Approximate values from a learned model for possibly hypothetical materials (not calculations)

Calculations on BaLa2Nb2O9 (I4/mmm) with ML-r²SCAN yield a ρ of 6.1 g/cm^3.